A fitted model's guesses for possibly hypothetical materials (not calculations):

compound	symmetry	case	method	remark	result
Na2Zn2Te3	No. 14	(10-2) slab	ML-r2SCAN meta-GGA	-	ionization energy 4.67 eV
BaAuScS3	No. 5	-	ML-r2SCAN+rVV10	-	formation energy -1.74 eV/atom
AlGaAs (Al content 25%)/Si interface, strained to GaAs (110)	-	-	ML-HSE06+SOC	this method failed a lab check	hole barrier from the first layer into the second -0.05 eV
amorphous (SiO2)0.883(P2O5)0.061(Na2O)0.056	-	-	ML-r2SCAN+rVV10	a learned potential made the glass	formation energy -2.85 eV/atom
Ba2Ag2In	Immm	neutral Ba vacancy, Ba-rich	ML-r2SCAN meta-GGA	-	formation energy 1.81 eV
LaSc5P6	No. 12	-	ML-r2SCAN meta-GGA	-	formation energy -1.67 eV/atom
amorphous In23Te77	-	-	ML-r2SCAN+rVV10	a learned potential made the glass	density 5.76 g/cm³
Ti6IrAc	No. 200	(111) slab	ML-r2SCAN meta-GGA	-	work function 3.02 eV